ordered LaRh₂Sn₀.₅Si₁.₅ (space group P4̄m2) was studied in ML-r2SCAN, where its hydrostatic bulk modulus equals 145 GPa. Ge₃AuZn (space group Cmcm) was studied in ML-r2SCAN, where its hydrostatic bulk modulus equals 78 GPa. Within ML-r2SCAN+rVV10, C₂₂H₁₇N (space group C2) is found to have a hydrostatic bulk modulus of 9 GPa. Within ML-r2SCAN, Zn₂BiF₈ (space group Imm2) is found to have a hydrostatic bulk modulus of 48 GPa. FePdOV (space group P4/nmm) was studied in ML-r2SCAN, where its hydrostatic bulk modulus equals 146 GPa. Within ML-r2SCAN, Ni₂Ru₂Si₂B (space group Pmma) is found to have a hydrostatic bulk modulus of 254 GPa. La3CaAu (space group Cm) was studied in ML-r2SCAN, where its hydrostatic bulk modulus equals 28 GPa. V₇NiSn₂₁W₂S₂₀ (space group Pmn2₁) was studied in ML-r2SCAN+rVV10, where its hydrostatic bulk modulus equals 56 GPa. Gd₂₁ZrRu₇O₅₁ (space group C2/m) was studied in ML-r2SCAN, where its hydrostatic bulk modulus equals 152 GPa. Within ML-r2SCAN+U, ordered Ba₀.₂Sr₀.₈AlO₃ (space group P4/mmm) is found to have a hydrostatic bulk modulus of 172 GPa. Within ML-r2SCAN, Sc₃CoC (space group R3̄m) is found to have a hydrostatic bulk modulus of 88 GPa. Within ML-r2SCAN, Co₄C₃N (space group R3̄m) is found to have a hydrostatic bulk modulus of 265 GPa.